However they are worded, all statements below give machine-learned estimates of the named method's results, not calculations or measurements. Some random noise has been added.

Within estimated HSE06, the E_b (neutral pair from neutral constituents, positive if bound) for the V_Zn–S_O pair in O1 Zn1 comes to 1.0 eV.
System: a pair made of Te replacing As and Na replacing B (Te<sub>As</sub>–Na<sub>B</sub>) in zinc-blende boron arsenide; functional: estimated HSE06; binding energy (positive if they attract) (between neutral defects): 2.46 eV.
Question: For La incorporated on the Si sublattice complexed with Cl incorporated on the O sublattice in sinoite (disilicon dinitride oxide), what is the complex binding energy for neutral pair from neutral constituents (positive = bound) in estimated HSE06? Answer: 6.20 eV.
[estimated HSE06] The binding energy for neutral defects (positive if bound) for Sb on S's site next to Sn on Zn's site in zinc-blende ZnS (F-43m) is 3.7 eV.
For the molybdenum-platinum pair (Mo_i–Pt_i) in anatase TiO2, the binding energy (positive if they attract) (between neutral defects) expected from estimated HSE06 is 0.65 eV.
The estimated HSE06 functional places the complex binding energy (isolated defects minus complex) for neutral pair from neutral constituents for the Mn_i–Ti_Sn center in α-SnO at 0.3 eV.
In the case of a Mn–Hf defect pair (Mn_i–Hf_i) in hexagonal lanthanum oxide, the E_bind for neutral defects (> 0 is attractive) from estimated HSE06 is 0.98 eV.
The estimated HSE06 result for the association energy for neutral pair from neutral constituents (> 0 is attractive) of H on N's site next to interstitial C in h-BN (P63/mmc) is 8.12 eV.
Estimated HSE06 | a pair made of a missing cerium atom and a silicon dopant on an oxygen site (VCe–SiO) in fluorite CeO₂ | binding energy (positive if they attract) (between neutral defects) | 6.26 eV
With exchange and correlation described by estimated HSE06, the binding energy for neutral pair from neutral constituents (positive means attraction) for the N-Se pair (N_O–Se_O) in indium gallium zinc oxide (P2/m, modeled as an ordered alloy) is 0.19 eV.
In the case of a vacancy of Ce next to interstitial O in ceria (CeO2) (Fm-3m), the E_bind (neutral defects, > 0 is attractive) from estimated HSE06 is 0.7 eV.
